Every entry in this file is a machine-learned estimate of what the listed functional would return, not a calculated or measured result. Some random noise has been added.

Surrogate r2SCAN puts the energy of segregation (dopant at the optimal interface site minus dopant in the semiconductor) for interstitial N at the interface of Ge(111) with an overlayer of CoSi2 (remark: an idealized interface) at -1.2 eV.
Method: surrogate r2SCAN; property: best-site segregation energy; structure: the LaB6/Si(111) interface with one Cu atom in an interstitial position (remark: an idealized interface); value: about -1.2 eV.
If surrogate r2SCAN is used for Mn at an interstitial site located at the Si(001)/ScPd3 boundary (remark: an idealized interface), the resulting interface segregation energy (referenced to the dopant inside the semiconductor, negative if the best interface site attracts it) is -1.46 eV.
In surrogate r2SCAN, the segregation energy associated with substitutional Al on the Ge site at the boundary between Ge(111) and a film of Yb (remark: an idealized interface) is -0.6 eV.
Using surrogate r2SCAN, we find that the bulk-to-interface segregation energy for interstitial Mo at an interface site in the CoSi/Si(110) stack (remark: an idealized interface) is about -2.6 eV.
The surrogate r2SCAN prediction for the interface segregation energy (lowest-energy interface site minus semiconductor bulk site) of substitutional N sitting between the Al (fcc) film and the Si(110) surface (remark: an idealized interface) is about -2.6 eV.
Property: segregation energy per atom (most stable interface position minus a position inside the semiconductor); system: the Ru_i defect sitting between the RhSi (FeSi type) film and the Si(001) surface (remark: an idealized interface); surrogate r2SCAN value: -2.8 eV.
As for the Yb3Si5/SiGe(001) heterointerface hosting the Na interstitial (remark: an idealized interface), the bulk-to-interface transfer energy (dopant energy at the best interface site minus that in the semiconductor) with surrogate r2SCAN comes out at -0.2 eV.
For the interface segregation energy for H at an interstitial site at an interface site in the La/SiGe(110) stack (remark: an idealized interface), the surrogate r2SCAN value is -1.4 eV.
[surrogate r2SCAN] The interfacial segregation energy (energy at the preferred interface site, taking the semiconductor interior as zero) for an interstitial Nb atom sitting between the Zr2Cu film and the Si(111) surface (remark: an idealized interface) is -1.7 eV.
What does surrogate r2SCAN give for the dopant segregation energy of interstitial Ti at the interface of K on Si(111) (remark: an idealized interface)? -1.3 eV.
The surrogate r2SCAN result for the segregation energy (minimum dopant energy over interface sites minus its energy within the semiconductor) of an extra Sc atom between lattice sites at the LaC2 (relaxed from COD 4124622)/Si(001) interface (remark: an idealized interface) is -0.97 eV.
With surrogate r2SCAN, the interfacial segregation energy (energy at the preferred interface site, taking the semiconductor interior as zero) for one B atom in an interstitial position at the TiCu2Al/Si(111) interface (remark: an idealized interface) is -3.6 eV.
Result for amorphous Al2Hf2O7 on Si(001) with an extra Fe atom between lattice sites at the interface (remark: an idealized interface; a learned potential made the glass), surrogate r2SCAN level, interfacial segregation energy (energy at the preferred interface site, taking the semiconductor interior as zero): about 0.06 eV.
Note that the surrogate r2SCAN best-site segregation energy for B on a host lattice site at the Ni3B/Si(110) interface (remark: an idealized interface) is -0.74 eV.
